# Properties predicted by machine learning for materials that may not exist

When Sr₄SiSe₂ (No. 11) is calculated with ML-DFT (PBEsol), the bulk modulus is 30.7 GPa.
When Y₄AsP₂S (No. 10) is calculated with ML-r2SCAN meta-GGA, the bulk modulus is 90 GPa.